We used a machine-learned model to estimate what the named method would give for every value below; these are not calculations or measurements. Some random noise has been added.

[ML-r2SCAN] The best-site segregation energy for substitutional Ge at the interface between amorphous Ta0.9Nb0.1O2.5 and Si(001) (remark: an idealized interface; a learned potential made the glass) is -0.1 eV.
As for the P_Si substitutional defect at the junction of TiGa3 and Si(001) (remark: an idealized interface), the dopant segregation energy with ML-r2SCAN comes out at about -0.7 eV.
The table lists the ML-r2SCAN solute segregation energy (energy with the dopant at its preferred interface site less that with it in the semiconductor) for one As atom in place of a host Si atom in the interfacial region of ErSb/Si(110) (remark: an idealized interface) as -1.41 eV.
The best-site segregation energy obtained with ML-r2SCAN for Se substituting for Ge at the interface that Ge(111) forms with Hf2Ga3 (remark: an idealized interface) is -3.0 eV.
For one Sc atom in an interstitial position at the plane of contact between PtSn2 (relaxed from COD 1539835) and Si(001) (remark: an idealized interface), ML-r2SCAN gives the interface segregation energy (referenced to the dopant inside the semiconductor, negative if the best interface site attracts it) as -2.85 eV.
For the segregation energy (final minus initial energy as the dopant leaves the semiconductor interior for the best interface site) for Mn at an interstitial site placed at the ScPd2Ga (relaxed from COD 1523491)-on-Ge(001) interface (remark: an idealized interface), the ML-r2SCAN value is about -2.52 eV.
For an extra Ta atom between lattice sites at the interface that Ge(111) forms with Ir2Si (Co2Si type) (remark: an idealized interface), the bulk-to-interface segregation energy expected from ML-r2SCAN is -3.5 eV.
In the case of substitutional Be on the Si site at the buried interface of Ta (bcc)-covered SiGe(110) (remark: an idealized interface), the best-site segregation energy (interface minus semiconductor interior) from ML-r2SCAN is about -1.5 eV.
Question: For an interstitial O atom at the interface of Si(111) with an overlayer of WB2 (relaxed from COD 1510852) (remark: an idealized interface), what is the dopant segregation energy in ML-r2SCAN? Answer: -1.2 eV.
Note on interstitial vanadium at the Ta2AlC (MAX phase)/Si(111) interface (remark: an idealized interface): segregation energy (best interface site versus semiconductor bulk, negative values favour pile-up) with ML-r2SCAN is -2.14 eV.
The ML-r2SCAN functional places the segregation energy (final minus initial energy as the dopant leaves the semiconductor interior for the best interface site) for the W_i defect in the interfacial region of LaGe/Si(111) (remark: an idealized interface) at -1.12 eV.
The ML-r2SCAN number for the dopant segregation energy (best interface site relative to the semiconductor interior, negative if the interface is preferred) of the S_Ge substitutional defect placed at the amorphous HfO2-on-Ge(001) interface (remark: an idealized interface; a learned potential made the glass) is about -0.9 eV.
Question: For interstitial Au sitting between the Ta5B6 (relaxed from COD 1511648) film and the Si(110) surface (remark: an idealized interface), what is the energy of segregation (dopant at the optimal interface site minus dopant in the semiconductor) in ML-r2SCAN? Answer: -2.2 eV.
With ML-r2SCAN, the interfacial segregation energy for the TaNi2/Ge(111) heterointerface hosting an extra Ti atom between lattice sites (remark: an idealized interface) is about -3.09 eV.
The predicted interfacial dopant segregation energy for the ZrIr3/Si(111) heterointerface hosting one O atom in an interstitial position (remark: an idealized interface), using ML-r2SCAN, is about -0.49 eV.
